formula  space group  method  estimated lowest direct bandgap including spin-orbit interaction [eV]
ThKCsSe3  Cmcm, no. 63  ML-r2SCAN+rVV10  2.72